Machine-learning estimates, not calculations

When O on Ge's site next to P on Si's site in zinc-blende SiGe (space group F-43m) (an ordered alloy) is calculated with ML-estimated HSE06 (remark: shallow levels aren't counted), the transition level above valence band (+1/0) is 0.77 eV.
When silver replacing indium complexed with an interstitial copper atom in zinc-blende indium phosphide is calculated with estimated HSE06, the binding energy (positive if they attract) (Fermi level at the valence band's top) is 0.4 eV.
When yttrium replacing gallium complexed with an interstitial lithium atom in monoclinic gallium oxide is calculated with ML-predicted HSE06, the binding energy (positive if they attract) (Y_Ga(0) + Li_i(+1) → Y_Ga–Li_i(+1)) is 0.07 eV.
We ran ML-predicted HSE06 on lithium replacing aluminum complexed with titanium replacing aluminum in alpha-alumina (space group R-3c) (remark: shallow levels aren't counted) and found that its transition level above valence band (-1/-2) is 5.17 eV.
We ran ML-HSE06 on substitutional carbon complexed with substitutional antimony in diamond-cubic germanium (space group Fd-3m) (remark: shallow levels aren't counted) and found that its transition level above valence band (+1/0) is 0.64 eV.
When hafnium replacing yttrium complexed with lutetium replacing yttrium in cubic yttrium oxide is calculated with ML-estimated HSE06, the binding energy (positive if they attract) (Fermi level at mid-gap) is 0.07 eV.
When Re on Hf's site next to interstitial C in monoclinic HfO2 (space group P21/c) is calculated with ML-HSE06, the binding energy (positive if they attract) (Re_Hf(+1) + C_i(-2) → Re_Hf–C_i(-1)) is 1.78 eV.
When migration of the phosphorus interstitial in magnesium oxide (space group Fm-3m) (rock-salt, q = +1) is calculated with ML-estimated r²SCAN, the migration barrier is 1.36 eV.
When Zn on In's site next to a vacancy of In in InGaZnO4 (space group P2/m) (an ordered alloy) is calculated with surrogate HSE06 (remark: shallow levels aren't counted), the transition level above valence band (-1/-3) is 1.71 eV.
When vacancy-mediated lithium diffusion on the silicon sublattice in silicon (space group Fd-3m) (diamond-cubic, q = +1) is calculated with ML-r²SCAN, the migration barrier is 1.3 eV.
When vacancy-mediated iodine diffusion on the nitrogen sublattice in silicon nitride (space group P63/m) (β-phase, q = +1) is calculated with ML-predicted HSE06, the migration barrier is 5.23 eV.
We ran estimated HSE06 on germanium replacing calcium complexed with an interstitial hydrogen atom in cubic calcium fluoride and found that its binding energy (positive if they attract) (Ge_Ca(+2) + H_i(+1) → Ge_Ca–H_i(+3)) is -0.22 eV.
We ran ML-predicted HSE06 on migration of the iron interstitial in silicon carbide (space group P63mc) (4H, q = +3) and found that its migration barrier is 2.91 eV.
When molybdenum replacing zirconium complexed with niobium replacing zirconium in monoclinic zirconia (space group P21/c) is calculated with ML-estimated HSE06, the binding energy (positive if they attract) (Mo_Zr(+2) + Nb_Zr(+1) → Mo_Zr–Nb_Zr(+3)) is -0.18 eV.
When sulfur replacing arsenic complexed with zirconium replacing gallium in zinc-blende gallium arsenide (space group F-43m) is calculated with estimated HSE06 (remark: shallow levels aren't counted), the transition level above valence band (+2/0) is 1.03 eV.
When barium replacing zirconium complexed with an interstitial nitrogen atom in ordered Hf0.5Zr0.5O2 (space group Pc) (ordered mixed crystal) is calculated with ML-HSE06 (remark: shallow levels aren't counted), the transition level above valence band (+3/+1) is 1.27 eV.